Estimates, from a fitted model

Specification: ML-estimated fundamental gap of Ba$_{2}$Gd$_{0.92}$Cr$_{0.08}$InSe$_{5}$, 1.56 eV
Specification: ML-estimated fundamental gap of FMnS, 2.72 eV
Specification: ML-estimated fundamental gap of B$_{3}$Cu$_{2}$LiO$_{7}$, 4.67 eV
Specification: ML-estimated Debye temperature of Al$_{1.7}$V$_{0.3}$Fe$_{2}$, 450 kelvins
Specification: ML-estimated elastic stiffness c_13 of B$_{2}$GeMo$_{5}$, 176 GPa
Specification: ML-estimated static permittivity of CaZr$_{0.25}$Ti$_{0.75}$O$_{3}$, 150
Specification: ML-estimated formation enthalpy of Sr2CoTe6Mo, -0.83 eV/atom